A fitted model's guesses.

* C6H5AgN2S in P212121: ML-r2SCAN r2SCAN electronic dielectric constant 3.3
* MgSc4Fe6O16 in P2/c: ML-r2SCAN r2SCAN electronic dielectric constant 5.3
* UTiNb2O10 in Fddd: ML-HSE06 ε_inf 4.5
* FrRbC2N2O2 in P21/c: ML-HSE06 ε_inf 2.5
* ordered Mg7Sn0.125Si0.875N6 in F222: ML-r2SCAN ε_inf 4.7
* NaAgMnO3 in C2/c: ML-HSE06 ε_inf 5.3
* Ba4NpS6 in R-3c: ML-r²SCAN and r²SCAN+rVV10 ε_inf 5.1
* CsAsBrF3 in P321: ML-r2SCAN ε_inf 2.5
* Ca2As6O11 in P1: ML-HSE06 ε_inf 3.4
* Tl2SnTeO6 in R3: ML-r2SCAN r2SCAN electronic dielectric constant 4.4
* Ba3In2(PO4)4 in P21/c: ML-HSE06 ε_inf 2.8
* ZnCr(MoO4)(OH) in P-1: ML-r²SCAN+U and HSE06 ε_inf 4.5